Surrogate-model predictions

zinc-blende CdTe (F-43m), migration of the vanadium interstitial, neutral charge state | estimated DFT-HSE06 | migration barrier: 0.84 eV
bixbyite In2O3, Nb_int carrying total charge +4 | estimated r2SCAN | migration barrier: 1.77 eV
wurtzite ZnO (P63mc, hexagonal), vanadium interstitial migration, net charge +4 | ML-estimated r²SCAN | migration barrier: 1.38 eV
GaN, Br(i) in charge state +3, wurtzite | surrogate HSE06 | migration energy: 1.53 eV
fluorite CaF2, Mo on interstitial sites with charge +2 | surrogate r2SCAN | kinetic barrier to long-range diffusion: 1.97 eV
Ga2O3 (C2/m), W migration by the vacancy mechanism, β-phase, on Ga's site, paired with a vacancy of Ga, charge -2 | surrogate r2SCAN | diffusion barrier: 2.76 eV
HfSiO4 (I41/amd), N migration by the interstitial mechanism, zircon-type, charge -1 | ML-r2SCAN | diffusion barrier: 1.21 eV
rutile GeO2, mobile interstitial B, q = +1 | ML-estimated r2SCAN | migration enthalpy: 1.5 eV
rock-salt ZrN, Cu substituting N and migrating via a N vacancy | surrogate r2SCAN | rate-limiting migration barrier: 3.65 eV
InP, substitutional Sr on the In sublattice diffusing with a In vacancy, q = -4, zinc-blende | ML-r2SCAN | migration barrier: 2.01 eV
ZrO2, vacancy-assisted I on O sites (with V_O), q = -1, monoclinic | ML-HSE06 | activation energy for migration: 3.21 eV
Y2O3 (Ia-3), interstitial silicon diffusion, bixbyite, charge +2 | ML-HSE06 | long-range migration barrier: 1.86 eV
HfO2 (Pca21), interstitially diffusing In in the +1 charge state, polar orthorhombic | surrogate r2SCAN | rate-limiting migration barrier: 1.76 eV
BeO (P63mc), Au migration by the interstitial mechanism, wurtzite, charge +1 | surrogate r2SCAN | migration barrier: 0.64 eV
ZnTe (F-43m), interstitial I atoms carrying total charge -1, zinc-blende | surrogate HSE06 | hopping barrier for long-range diffusion: 0.97 eV
TiO2 (I41/amd), migration of interstitial Sc, anatase, charge +3 | ML-predicted r2SCAN | long-range migration barrier: 1.21 eV
SiC (P63mc), Re substituting C and migrating via a C vacancy carrying total charge -2, 4H | estimated HSE06 | diffusion barrier: 3.76 eV
AlN (P63mc), interstitial Ta in charge state +3, wurtzite | estimated r2SCAN | migration energy: 1.85 eV
BN (F-43m), Nb migration by the vacancy mechanism, zinc-blende, on B's site, paired with a vacancy of B, charge -1 | surrogate HSE06 | kinetic barrier to long-range diffusion: 3.95 eV
W (Im-3m), vacancy-assisted Ge on W sites (with V_W), bcc | ML-r2SCAN | hopping barrier for long-range diffusion: 2.19 eV
θ-Al2O3, +2 state of diffusing Sn interstitials | ML-predicted HSE06 | migration barrier: 1.23 eV
MgO (Fm-3m), Cl hopping via vacancies, rock-salt, on O's site, paired with a vacancy of O, charge +3 | ML-r2SCAN | energy barrier for diffusion (excluding formation): 2.26 eV
Ni (Fm-3m), vacancy-mediated P_Ni (V_Ni partner), fcc | estimated r2SCAN | kinetic barrier to long-range diffusion: 1.13 eV
α-quartz SiO2, Pd interstitial, q = +2 | ML-estimated r2SCAN | migration enthalpy: 0.52 eV
BAs (F-43m), diffusing Au interstitials in charge state -1, zinc-blende | ML-estimated r2SCAN | diffusion barrier: 1.32 eV
GaAs, diffusing Cr interstitials [+3], zinc-blende | ML-predicted r2SCAN | migration barrier: 1.31 eV
AlAs (F-43m), Ni migration by the interstitial mechanism, zinc-blende, charge +1 | ML-HSE06 | diffusion barrier: 0.33 eV
Si (Fd-3m), vanadium migration by the interstitial mechanism, diamond-cubic, charge -1 | ML-estimated DFT-r2SCAN | migration barrier: 1.37 eV
La2O3 (P-3m1), Cl migration by the interstitial mechanism, hexagonal, charge +3 | ML-r2SCAN | migration barrier: 1.57 eV
ZnSe (F-43m), F_Se with a neighbouring V_Se [+3], zinc-blende | ML-predicted HSE06 | long-range migration barrier: 1.58 eV
Sc2O3 (Ia-3), -1 state of N interstitial, bixbyite | estimated HSE06 | migration barrier: 1.67 eV
In0.5Ga0.5As, with In and Ga in alternate (001) planes (the real alloy is mostly random), Se_As + V_As complex, q = 0 | surrogate HSE06 | migration barrier: 2.51 eV